Rough figures, taken from calculations and perturbed at random

Task: estimate the approximate HSE06 result for N at an O site paired with a missing O atom in HfZrO4 in Pc (an ordered alloy) (remark: a level of N_O–v_O may be missing).
Answer: charge-conserving binding energy for N_O(-1) + v_O(+2) → N_O–v_O(+1) 0.54 eV

Task: estimate the approximate HSE06 result for the Sn_Ga-V_O complex in crystalline InGaZnO4, with Ga and Zn ordered in rows.
Answer: binding energy (positive if they attract) (Sn_Ga(+1) + v_O(0) → Sn_Ga–v_O(+1)) 0.94 eV

Q: What does approximate HSE06 give for the first-neighbour pair formed by interstitial H and the Ge vacancy in quartz-type GeO2 (remark: v_Ge–H_i can rearrange into a lower defect; v_Ge can rearrange into a lower defect)?
A: The pair binding energy (v_Ge(-1) + H_i(+1) → v_Ge–H_i(0)) is 2.9 eV.

Q: What does approximate HSE06 give for Al replacing a Ga atom paired with a Li interstitial in beta-Ga2O3 in C2/m?
A: The binding energy, neutral complex from neutral partners is -0.48 eV.

Q: What does approximate HSE06 give for a N vacancy beside Mg replacing a B atom in cubic BN (remark: v_N can rearrange into a lower defect)?
A: The neutral binding energy is 7.73 eV.

Task: estimate the approximate HSE06 result for the nearest-neighbour pair of Al substituting for Si and B at a site normally held by Si in HfSiO4 in I41/amd (remark: Al_Si–B_Si can rearrange into a lower defect).
Answer: defect-pair binding energy for Al_Si(-1) + B_Si(-1) → Al_Si–B_Si(-2) -0.31 eV

Q: What does approximate HSE06 give for one Ti atom in place of a host Hf atom as a nearest neighbour of Ba substituting for Hf in monoclinic HfO2?
A: The binding energy for E_F pinned at the conduction band's bottom is -0.4 eV.

Task: estimate the approximate HSE06 result for the Cu_Zn-Zn_i complex in wurtzite ZnO (remark: Cu_Zn–Zn_i(+2) has rearranged away from the named sites).
Answer: complex binding energy, Cu_Zn(0) + Zn_i(+2) → Cu_Zn–Zn_i(+2) 0.7 eV

Q: What does approximate HSE06 give for a complex of Al replacing a Si atom and C on the N site in β-Si3N4?
A: The binding energy (Fermi level at the valence band's top) is 0.18 eV.

Task: estimate the approximate HSE06 result for Ag on the Zn sublattice and the V_Zn defect on neighbouring sites in zinc-blende ZnS (remark: Ag_Zn–v_Zn can rearrange into a lower defect).
Answer: charge-conserving binding energy for Ag_Zn(-1) + v_Zn(0) → Ag_Zn–v_Zn(-1) 0.59 eV

Task: estimate the approximate HSE06 result for a nearest-neighbor pair of a sodium atom at an interstitial site and substitutional zirconium on the silicon sublattice in α-quartz SiO2.
Answer: binding energy evaluated at mid-gap 0.24 eV

Q: What does approximate HSE06 give for Ga at a site normally held by Cd as a nearest neighbour of Ga on the Cd sublattice in zinc-blende CdTe in F-43m?
A: The binding energy of the pair in charge state 0 is -0.03 eV.